compound, functional, result
InGa₃N₄ (010) [wurtzite (11-20)] with a La₂Hf₂O₇ (110) overlayer, ML-r2SCAN+rVV10 with HSE06 band edges, conduction band offset ΔE_c (positive if lower in InGa₃N₄) 2.25 eV
"Cu₃TaTe₄ (110) with a Xe (111) overlayer, coincidence cell 2", ML-r2SCAN+rVV10 with HSE06 band edges, conduction band offset ΔE_c (positive if lower in Cu₃TaTe₄) 1.77 eV
F-43m BP(110) on F-43m ZnTe(100), ML-r2SCAN+rVV10 with HSE06 band edges, conduction band offset ΔE_c (positive if lower in ZnTe) -0.24 eV
Na₃P (0001) with a CuBSe₂ (110) overlayer, ML-r2SCAN+rVV10 with HSE06 band edges, conduction band offset ΔE_c (positive if lower in Na₃P) 0.16 eV
BiAlO₃ (112̄0) with a ZrSe₃ (001) overlayer, ML-r2SCAN+rVV10 with HSE06 band edges, conduction band offset ΔE_c (positive if lower in BiAlO₃) -1.52 eV
hexagonal CdS (101̄0) with a PbSe (111) overlayer, ML-r2SCAN+rVV10 with HSE06 band edges, conduction band offset ΔE_c (positive if lower in CdS) -0.27 eV
R-3m RbLuSe2(11-20) on Ibam Ba2ZnSb2(010), ML-r2SCAN+rVV10 with HSE06 band edges, conduction band offset ΔE_c (positive if lower in Ba₂ZnSb₂) 0.34 eV
TeO₃ (101̄1) with a ZrS₂ (0001) overlayer, ML-r2SCAN+rVV10 with HSE06 band edges, conduction band offset ΔE_c (positive if lower in TeO₃) 0.91 eV